# Predictions of a model fitted to DFT for materials that may not exist (not first-principles results)

LaBaSe₂ (space group P6₃/mmc) by ML-r2SCAN+rVV10 → interband imaginary permittivity ε″ at 1.5 eV 1.68
YRbO₂ (space group R3̄m) by ML-r2SCAN and HSE06 → refractive index n 1.82
Pt₂PdNi₉ (space group P4/mmm) by ML-r²SCAN → σ_abs/V for a small spherical nanoparticle in water at λ = 700–1350 nm 3.33 μm²/μm³
Cu₂YSrSb₂ (space group P6₃/mmc) by ML-r²SCAN → ratio of bulk to shear moduli (K/G) 1.59